Estimated by a model fitted to DFT

{"formula": "ordered Hf₀.₅Zr₀.₅O₂", "sg": "Pc", "case": "Ca_Hf-Oᵢ associate, ordered alloy phase", "xc": "surrogate HSE06 hybrid DFT", "remark": "shallow levels aren't counted", "transition level above valence band (+2/0) [eV]": 0.87}
{"formula": "hexagonal boron nitride", "case": "C_B-Sc_B associate", "xc": "ML-HSE06 hybrid DFT", "remark": "shallow levels aren't counted", "transition level above valence band (+1/0) [eV]": 3.65}
{"formula": "zinc blende indium(III) phosphide", "sg": "F4̄3m", "case": "P_In-Naᵢ associate", "xc": "ML-HSE06 hybrid DFT", "remark": "shallow levels aren't counted", "transition level above valence band (+2/+1) [eV]": 0.51}
{"formula": "wurtzite gallium(III) nitride", "sg": "P6₃mc", "case": "Feᵢ-Liᵢ associate", "xc": "estimated HSE06 hybrid DFT", "remark": "shallow levels aren't counted", "transition level above valence band (+2/+1) [eV]": 2.14}